- AgGaO2 [I-42d], neutral V_{Ag} defect, at the Ag-rich extreme: ML-r²SCAN+rVV10 formation energy E_f 1.00 eV
- Sc2ON [R-3m]: ML-r2SCAN meta-GGA G 145 GPa
- Ge5P3Au3 [P-6m2]: ML-r²SCAN+rVV10 formation energy 0.03 eV per atom
- Pd2IrAl(110) slab [Fm-3m]: ML-r2SCAN meta-GGA specific surface energy 1.77 J/m²
- amorphous Ge0.5Si0.5O1.22N0.52 on GaN: ML-r²SCAN with hybrid band edges (remark: a learned potential made the glass; this method failed a lab check) electron tunneling barrier 1.84 eV
- In0.6875Al0.3125As0.1875P0.8125/In0.3125Al0.3125Ga0.375P on GaAs(001): ML-HSE06 + spin-orbit coupling (remark: this method failed a lab check) CBM of In0.3125Al0.3125Ga0.375P relative to In0.6875Al0.3125As0.1875P0.8125 -0.03 eV
- Ag3TlTc4S10 [R3], temperature: 300: ML-r²SCAN+rVV10 average lattice thermal conductivity κL at 300 K without isotope scattering (Boltzmann transport equation, r2SCAN) 0.62 W/mK
- Th4Mo3GeO16 [I-4m2]: ML-HSE06 hybrid DFT formation energy -2.86 eV per atom